Neural-network predictions for materials that may not exist.

With ML-r²SCAN+rVV10 with HSE06 band edges, we obtain for a Cu(111) coating on LiCl(001) a Schottky barrier to the conduction band of 4.1 eV.